Predictions of a model fitted to DFT (not calculations):

spinel Mg$_{2}$GeO$_{4}$ (111)/zircon-type TaBO$_{4}$ (110) | ML-r2SCAN+rVV10 (remark: this method failed a lab check) | work of separation 2.0 J/m²
Ba4TaPd3 in P-3m1 | ML-r2SCAN | estimated band gap 0.0 eV
monolayer SnSe2 on Ru(0001) | ML-r2SCAN+rVV10 | unrelaxed work of separation 5.2 J/m²
non-crystalline 30.2B$_{2}$O$_{3}$·46SiO$_{2}$·13.7Al$_{2}$O$_{3}$·10.1ZrO$_{2}$ | ML-r2SCAN+rVV10 (remark: a learned potential made the glass) | formation energy -2.9 eV/atom
Mn14RhIr in P4/mmm | ML-r2SCAN | estimated band gap 0.0 eV
Li4 Sc1 Zr1 in F$\bar{4}$3m | ML-r2SCAN | formation energy 0.1 eV per atom
Ag2CdSiSe3S in Cm, Co on Si's site | an ML model of the study of a defect (r2SCAN+rVV10, against HSE06's band edges) (remark: further charges may be stable) | defect's formation energy in mid-gap, under the growth that favours it 1.1 eV
YTi4Si12Pd in I212121, Pd and Si on each other's sites, charge: 0 | ML-r2SCAN | energy to exchange two nearby atoms 1.0 eV
O34 Sn4 Sr9 Y12 in R32 | ML-r2SCAN | electron effective mass 1.0 electron masses
Hf4 N4 Si1 (010) in Pca2$_{1}$ | ML-r2SCAN | work function 3.9 eV
As2 O1 Sc6 Se3 in C2/m | ML-HSE06 | estimated band gap 0.0 eV
ZrNbPd6 in Fm-3m, (111) surface | ML-r2SCAN | surface energy 1.6 J/m²
Mn4Ni3WO10 in Cmm2 | ML-r2SCAN+U | bulk modulus 152 GPa
F10 H1 Hf1 O3 in Cc | ML-r2SCAN+rVV10 | bulk modulus 18 GPa
N5 Nb1 Ni1 Ti2 in P$\bar{6}$m2 | ML-r2SCAN | plasma frequency 2.1 eV
Al2 Mo3 Sn1 Ta3 in C2 | ML-r2SCAN | plasma frequency 2.6 eV
non-crystalline As$_{30}$Te$_{52}$Se$_{18}$ | ML-r2SCAN with HSE06's shift (remark: a learned potential made the glass; this method failed a lab check) | estimated Tauc gap 0.8 eV
C5 Li4 Ti3 in P$\bar{6}$m2 | ML-r2SCAN | phonon-limited resistivity at 300 K 30 μΩ cm
Co1 H8 N6 O4 in C2/c, neutral N vacancy (V$_{N}$), N-rich growth conditions | ML-r2SCAN+rVV10 | formation energy 0.6 eV
orthorhombic AlInN$_{2}$ (110) [wurtzite (10-10)]/rhombohedral Ba$_{3}$Nb$_{2}$O$_{8}$ (01$\bar{1}$5) | ML-r2SCAN+rVV10 (remark: this method failed a lab check) | work of separation 1.6 J/m²
Bi2Mg15Te12 in R-3 | ML-r2SCAN+rVV10 | estimated band gap 1.9 eV
Hf1 Mo2 Nb2 O13 in Ama2, neutral O vacancy (V$_{O}$), O-rich growth conditions | ML-r2SCAN | formation energy 3.6 eV
As1 Co4 Mn3 in I4/mmm | ML-r2SCAN | phonon-limited resistivity at 300 K 32 μΩ cm
BaF2 in Fm-3m, Hf on Ba's site, in the growth that favours it most | ML-r2SCAN with HSE06 band edges (remark: further charges may be stable) | formation energy with Fermi level in mid gap -1.9 eV